ordered Ga0.5In0.5P [I-42d], interstitial P by ML-HSE (remark: further charges may be stable) → trap level Et − Ev (0/1+) 0.95 eV
zircon-type terbium orthophosphate, Mn incorporated on the Tb sublattice by ML-HSE (remark: further charges may be stable; 4f levels left out) → trap level Et − Ev (0/1+) 0.13 eV
MgTe2O5 [Pbcn], Fe incorporated on the Mg sublattice by ML-DD-RSH-CAM (remark: further charges may be stable) → trap level Et − Ev (0/1+) 2.07 eV
ordered Mg0.2Cd0.8S [R3m], interstitial S by ML-HSE (remark: further charges may be stable) → trap level Et − Ev (0/1+) 0.46 eV
Au2(Se2O5)(SeO3)2 [C2/c], O vacancy by ML-HSE (remark: further charges may be stable) → trap level Et − Ev (0/1+) 1.73 eV
AgSrSb [Pnma], O incorporated on the Sb sublattice by ML-r2SCAN with HSE06 band edges (remark: further charges may be stable) → trap level Et − Ev (0/1+) 0.08 eV
CoNiAgO4 [Pbcm], N incorporated on the O sublattice by ML-HSE (remark: further charges may be stable) → trap level Et − Ev (0/1+) 0.27 eV
Ba5SrO6 [C2/m], F on O's site by ML-r2SCAN with HSE06 band edges (remark: further charges may be stable) → trap level Et − Ev (0/1+) 3.48 eV